Predictions of a model fitted to DFT for materials that may not exist.

Compound  Symmetry  Method  Static permittivity
FeSnSe₃  No. 4  ML-r2SCAN  15.2